Estimated by a model fitted to DFT

formula & space group & system & method & result \\
\hline
wurtzite GaN & - & In_Ga substitution next to a P_Ga substitution & ML-HSE06 & pair binding energy (In_Ga(0) + P_Ga(+2) → In_Ga–P_Ga(+2)) 0.11 eV \\
HfO2 & Pca21 & nearest-neighbour configuration of W occupying one Hf site and a vacancy left by a missing O atom & ML-estimated HSE06 & energy lowering upon pairing, W_Hf(+2) + v_O(+2) → W_Hf–v_O(+4) -0.22 eV \\
sapphire (Al2O3) & - & substitutional Ca on the Al site as a nearest neighbour of As on the O sublattice & estimated HSE06 & defect-pair binding energy for As_O(+2) + Ca_Al(-1) → As_O–Ca_Al(+1) 1.75 eV \\
diamond & - & H on C's site next to interstitial Be & ML-predicted HSE06 & binding energy when E_F lies at the conduction band's bottom 3.57 eV \\
4H-SiC & - & nearest-neighbour pair of substitutional Bi on the Si site and a vacancy left by a missing C atom & surrogate HSE06 & binding energy (positive if they attract) (between neutral defects) 3.47 eV \\
β-Ga2O3 & - & Zn on Ga's site next to interstitial Na & ML-HSE06 & binding energy, neutral complex from neutral partners 3.92 eV \\
monoclinic ZrO2 & P21/c & Hf-on-Zr substitution adjacent to Ca on the Zr sublattice & estimated HSE06 & energy lowering upon pairing, Ca_Zr(0) + Hf_Zr(0) → Ca_Zr–Hf_Zr(0) 0.02 eV \\
BN & F-43m & nearest-neighbour configuration of Sn on the B sublattice and Ag occupying one B site & ML-estimated HSE06 & binding energy, neutral complex from neutral partners 4.85 eV \\